Within ML-r²SCAN+U shifted to the HSE06 gap, NiCuSi2O6 (No. 15) is found to have a refractive-index anisotropy at 589 nm of 0.076. the aluminum niobium oxide AlNb3O9 (No. 15) was studied in ML-r²SCAN shifted to the HSE06 gap, where its refractive-index anisotropy at 589 nm equals 0.045. the calcium tin phosphide Ca7SnP6 (No. 72) was studied in ML-r²SCAN+rVV10 shifted to the HSE06 gap, where its refractive-index anisotropy at 589 nm equals 0.146. Within ML-r²SCAN+U shifted to the HSE06 gap, the strontium manganese indium fluoride Sr5Mn2In3F23 (No. 5) is found to have a refractive-index anisotropy at 589 nm of 0.0089. Within ML-r²SCAN+U shifted to the HSE06 gap, Cs2Np(PS4)2 (No. 119) is found to have a refractive-index anisotropy at 589 nm of 0.096. the sodium gadolinium yttrium telluride Na2GdYTe4 (No. 10) was studied in ML-r²SCAN+rVV10 shifted to the HSE06 gap, where its refractive-index anisotropy at 589 nm equals 0.32. Within ML-r²SCAN shifted to the HSE06 gap, CaMg2(As2O7)2 (No. 2) is found to have a refractive-index anisotropy at 589 nm of 0.056. Li2NiTe2Pd3O12 (R3) was studied in ML-r²SCAN+U shifted to the HSE06 gap, where its refractive-index anisotropy at 589 nm equals 0.164. Ra8H2As4O (No. 139) was studied in ML-r²SCAN shifted to the HSE06 gap, where its refractive-index anisotropy at 589 nm equals 0.145. Within ML-r²SCAN shifted to the HSE06 gap, the potassium fluoride K2F3 (No. 36) is found to have a refractive-index anisotropy at 589 nm of 0.37. Ag2CdGeTe3Se (No. 8) was studied in ML-r²SCAN+rVV10 shifted to the HSE06 gap, where its refractive-index anisotropy at 589 nm equals 0.34. the calcium manganese selenide CaMn5Se6 (No. 12) was studied in ML-r²SCAN shifted to the HSE06 gap, where its refractive-index anisotropy at 589 nm equals 0.0191. NaFeSb2Se2O11 (No. 141) was studied in ML-r²SCAN+U shifted to the HSE06 gap, where its refractive-index anisotropy at 589 nm equals 0.062. Within ML-r²SCAN shifted to the HSE06 gap, the calcium bismuth oxide Ca3Bi4O9 (No. 146) is found to have a refractive-index anisotropy at 589 nm of 0.051. SrLaAgTe2Se (Cmcm) was studied in ML-r²SCAN+rVV10 shifted to the HSE06 gap, where its refractive-index anisotropy at 589 nm equals 0.102. C10H10N8 (No. 14) was studied in ML-r²SCAN+rVV10 shifted to the HSE06 gap, where its refractive-index anisotropy at 589 nm equals 0.64. Within ML-r²SCAN shifted to the HSE06 gap, SrGe(VO4)2 (No. 12) is found to have a refractive-index anisotropy at 589 nm of 0.076. P2O3 (C2) was studied in ML-r²SCAN+rVV10 shifted to the HSE06 gap, where its refractive-index anisotropy at 589 nm equals 0.230. C3H9ClN2O2 (No. 4) was studied in ML-r²SCAN+rVV10 shifted to the HSE06 gap, where its refractive-index anisotropy at 589 nm equals 0.077. Co3(As2O7)2 (No. 2) was studied in ML-r²SCAN+rVV10 shifted to the HSE06 gap, where its refractive-index anisotropy at 589 nm equals 0.59. Within ML-r²SCAN+rVV10 shifted to the HSE06 gap, BaCaMnS3 (Cmcm) is found to have a refractive-index anisotropy at 589 nm of 0.058. Within ML-r²SCAN shifted to the HSE06 gap, K2Sr2ZnRh2O7 (No. 8) is found to have a refractive-index anisotropy at 589 nm of 0.60. the sodium magnesium antimonide NaMgSb (No. 129) was studied in ML-r²SCAN+rVV10 shifted to the HSE06 gap, where its refractive-index anisotropy at 589 nm equals 0.175. Within ML-r²SCAN shifted to the HSE06 gap, the rubidium silver tungsten oxide Rb2Ag2WO5 (No. 2) is found to have a refractive-index anisotropy at 589 nm of 0.124. KNa6GeAuS12 (No. 14) was studied in ML-r²SCAN+rVV10 shifted to the HSE06 gap, where its refractive-index anisotropy at 589 nm equals 0.35. BaUMnO6 (P-31c) was studied in ML-r²SCAN shifted to the HSE06 gap, where its refractive-index anisotropy at 589 nm equals 0.201. Within ML-r²SCAN shifted to the HSE06 gap, MgScGaSe2S2 (Amm2) is found to have a refractive-index anisotropy at 589 nm of 0.150. Within ML-r²SCAN+rVV10 shifted to the HSE06 gap, C10H12O4N2 (No. 2) is found to have a refractive-index anisotropy at 589 nm of 0.41. Within ML-r²SCAN+rVV10 shifted to the HSE06 gap, the radium lanthanum silver telluride RaLaAgTe3 (No. 63) is found to have a refractive-index anisotropy at 589 nm of 0.118. Within ML-r²SCAN shifted to the HSE06 gap, Rb2Ta6V2Te4O29 (Pbcm) is found to have a refractive-index anisotropy at 589 nm of 0.077. Within ML-r²SCAN shifted to the HSE06 gap, NaCu2H3Se2O10 (C2/m) is found to have a refractive-index anisotropy at 589 nm of 0.096. RbSO3F (No. 62) was studied in ML-r²SCAN shifted to the HSE06 gap with spin–orbit coupling, where its refractive-index anisotropy at 589 nm equals 0.035.